However they are worded, all statements below give machine-learned estimates of the named method's results, not calculations or measurements. Some random noise has been added.

For reference, the ML-HSE06 trapping energy (energy released when the neutral cluster binds one more neutral interstitial) for silicon containing a single Nb interstitial attached to the vacancy-centred Zn2V cluster is 1.90 eV.
Checked the ML-HSE06 defect-pair binding energy for the first-neighbour pair formed by one F atom in place of a host O atom and a single P atom replacing O in rutile GeO2 (remark: all defects neutral) and got 2.35 eV.
For reference, the ML-r2SCAN segregation energy (best interface site versus semiconductor bulk, negative values favour pile-up) for a single Ni interstitial sitting between the Sb film and the Si(111) surface (remark: an idealized interface) is -0.6 eV.
For the interface between TiAl(101) and AlF3(01-12) (rhombohedral trifluoride structure) containing 9.7 C atoms per square nanometre (remark: this method failed a lab check: a work of adhesion's change between two substrates), the interfacial work of separation at the ML-r2SCAN+rVV10 level of theory is about 0.8 J/m2.
The ML-r2SCAN value of the segregation energy (energy change on moving the dopant from inside the semiconductor to its most stable interface site) for the Zn_Si substitutional defect sitting between the Nb2Se (relaxed from COD 2106860) film and the Si(001) surface (remark: an idealized interface) is -2.5 eV.
System: the NiAl(110)/WSi-ended W5Si3-type W5Si3(110) interface after the addition of an amount of O equivalent to 0.29 ML (remark: this method has passed no lab check, and failed one on pairs that react); functional: ML-r2SCAN+rVV10; relaxed work of separation (impurity left on the energetically preferred surface): 2.02 J/m².
ML-HSE06 binding energy (energy released when two neutral defects form a neutral pair) for the N monovacancy and substitutional vanadium on the Ga site in adjacent positions in the GaN lattice: 0.95 eV.
ML-r2SCAN best-site segregation energy (interface minus semiconductor interior) for an interstitial Zn atom at the buried interface of Sb-covered Si(001) (remark: an idealized interface): -1.6 eV.
Based on ML-r2SCAN, the segregation energy per dopant atom for an interstitial vanadium atom where MoSi2 (MoSi2 type) meets Ge(110) (remark: an idealized interface) is estimated at -2.3 eV.
ML-r2SCAN+rVV10 work of separation (relaxed separated slabs minus the joined interface, per unit area, with the impurity on its preferred side) for the W(110)/N-ended TaN(11-21) (ε-TaN structure) boundary decorated with 8.6 atoms of S per square nanometre (remark: this method has passed no lab check, and failed one on pairs that react): 1.5 J/m2.
Applied to the Cd(0001)/NiGe(111) (MnP structure) interface with 7.4 atoms of C per square nanometre (remark: this method has passed no lab check, and failed one on pairs that react), ML-r2SCAN+rVV10 gives the relaxed separation energy per unit area as 0.5 J/m2.
